At the ML-r2SCAN with hybrid band edges level, the single-layer WSe₂/a-Be₂Ga₂O₅ interface (remark: a learned potential made the glass; this method failed a lab check) shows an electron barrier height of 0.68 eV.
At the ML-r2SCAN with hybrid band edges level, amorphous Ge0.9La0.1O1.42N0.35 on GaSb (remark: a learned potential made the glass; this method failed a lab check) shows an electron barrier height of 0.89 eV.
At the ML-r2SCAN with hybrid band edges level, the GaN/a-Ta₀.₉Tb₀.₁O₂.₄ interface (remark: a learned potential made the glass; this method failed a lab check; 4f levels left out) shows an electron barrier height of 1.34 eV.
At the ML-r2SCAN with hybrid band edges level, the 4H-SiC/a-Si₀.₉Lu₀.₁O₁.₉₅ interface (remark: a learned potential made the glass; this method failed a lab check) shows an electron barrier height of 2.64 eV.
According to ML-r2SCAN with hybrid band edges, the 4H-SiC/a-LaO₀.₃₃N₀.₇₈ interface (remark: a learned potential made the glass; this method failed a lab check) has an electron barrier height of -0.79 eV.
At the ML-r2SCAN with hybrid band edges level, the single-layer MoS₂/a-Sn₀.₈Ga₀.₂O₁.₉ interface (remark: a learned potential made the glass; this method failed a lab check) shows an electron barrier height of -1.34 eV.
According to ML-r2SCAN with hybrid band edges, the GaN/a-MgBaTe₂ interface (remark: a learned potential made the glass; this method failed a lab check) has an electron barrier height of 1.22 eV.
At the ML-r2SCAN with hybrid band edges level, the 4H-SiC/a-Ba₀.₅Nb₀.₅O₁.₂₇P₀.₃₂ interface (remark: a learned potential made the glass; this method failed a lab check) shows an electron barrier height of 0.33 eV.
According to ML-r2SCAN with hybrid band edges, the GaN/a-Nb₀.₈Zr₀.₂O₂.₄ interface (remark: a learned potential made the glass; this method failed a lab check) has an electron barrier height of 0.84 eV.
At the ML-r2SCAN with hybrid band edges level, amorphous Y2O3 on 3C-SiC (remark: a learned potential made the glass; this method failed a lab check) shows an electron barrier height of 2.61 eV.
At the ML-r2SCAN with hybrid band edges level, the 4H-SiC/a-Al₀.₅Pr₀.₅O₁.₂₉C₀.₁₄ interface (remark: a learned potential made the glass; this method failed a lab check; 4f levels left out) shows an electron barrier height of 0.62 eV.
At the ML-r2SCAN with hybrid band edges level, the GaN/a-Lu₀.₉Si₀.₁O₁.₅₅ interface (remark: a learned potential made the glass; this method failed a lab check) shows an electron barrier height of 1.65 eV.
According to ML-r2SCAN with hybrid band edges, the SiGe₃/a-B₂Hf₂O₇ interface (remark: a learned potential made the glass; this method failed a lab check) has an electron barrier height of 2.89 eV.
According to ML-r2SCAN with hybrid band edges, the GaSb/a-Ti₀.₉Si₀.₁O₂ interface (remark: a learned potential made the glass; this method failed a lab check) has an electron barrier height of 0.89 eV.
At the ML-r2SCAN with hybrid band edges level, the GaN/a-Sc₀.₈La₀.₂O₁.₀₉N₀.₂₇ interface (remark: a learned potential made the glass; this method failed a lab check) shows an electron barrier height of 1.33 eV.
According to ML-r2SCAN with hybrid band edges, amorphous Mg0.9Ga0.1O1.05 on GaN (remark: a learned potential made the glass; this method failed a lab check) has an electron barrier height of 0.80 eV.
At the ML-r2SCAN with hybrid band edges level, amorphous Ga0.8Ba0.2O1.4 on GaAs (remark: a learned potential made the glass; this method failed a lab check) shows an electron barrier height of 0.44 eV.
According to ML-r2SCAN with hybrid band edges, amorphous IrYO3 on Ge (remark: a learned potential made the glass; this method failed a lab check) has an electron barrier height of 1.79 eV.
According to ML-r2SCAN with hybrid band edges, amorphous Sc0.6Si0.4O1.7 on monolayer WSe2 (remark: a learned potential made the glass; this method failed a lab check) has an electron barrier height of 1.85 eV.
According to ML-r2SCAN with hybrid band edges, after melting in r2SCAN, the Ge/a-Hf₀.₈Zr₀.₂O₂ interface (remark: this method failed a lab check) has an electron barrier height of 2.56 eV.
According to ML-r2SCAN with hybrid band edges, after melting in r2SCAN, amorphous Ba0.6La0.4O1.2 on SiGe (remark: this method failed a lab check) has an electron barrier height of 1.41 eV.
According to ML-r2SCAN with hybrid band edges, amorphous Zn2Sc2O5 on GaN (remark: a learned potential made the glass; this method failed a lab check) has an electron barrier height of 0.69 eV.
At the ML-r2SCAN with hybrid band edges level, the InGaP₂/a-Si₀.₉B₀.₁O₁.₉₅ interface (remark: a learned potential made the glass; this method failed a lab check) shows an electron barrier height of 3.95 eV.
At the ML-r2SCAN with hybrid band edges level, the single-layer MoS₂/a-TiSrO₃ interface (remark: a learned potential made the glass; this method failed a lab check) shows an electron barrier height of 3.12 eV.
According to ML-r2SCAN with hybrid band edges, the InAlAs₂/a-Hf₀.₉Lu₀.₁O₁.₉₅ interface (remark: a learned potential made the glass; this method failed a lab check) has an electron barrier height of 1.87 eV.
According to ML-r2SCAN with hybrid band edges, the 4H-SiC/a-Ca₂In₂O₅ interface (remark: a learned potential made the glass; this method failed a lab check) has an electron barrier height of -1.78 eV.
According to ML-r2SCAN with hybrid band edges, the 4H-SiC/a-Ge₀.₆Mg₀.₄O₁.₆ interface (remark: a learned potential made the glass; this method failed a lab check) has an electron barrier height of 0.05 eV.
At the ML-r2SCAN with hybrid band edges level, amorphous Nb0.7In0.3O2.2 on GaN (remark: a learned potential made the glass; this method failed a lab check) shows an electron barrier height of 0.62 eV.
At the ML-r2SCAN with hybrid band edges level, amorphous Ti0.9Dy0.1O1.95 on GaN (remark: a learned potential made the glass; this method failed a lab check; 4f levels left out) shows an electron barrier height of 0.65 eV.
At the ML-r2SCAN with hybrid band edges level, the 4H-SiC/a-Ta₀.₈Si₀.₂O₂.₄ interface (remark: a learned potential made the glass; this method failed a lab check) shows an electron barrier height of 0.51 eV.
At the ML-r2SCAN with hybrid band edges level, the 4H-SiC/a-Zr₀.₈Be₀.₂O₁.₈ interface (remark: a learned potential made the glass; this method failed a lab check) shows an electron barrier height of 0.45 eV.
According to ML-r2SCAN with hybrid band edges, amorphous P0.6Si0.4O2.3 on GaN (remark: a learned potential made the glass; this method failed a lab check) has an electron barrier height of 4.55 eV.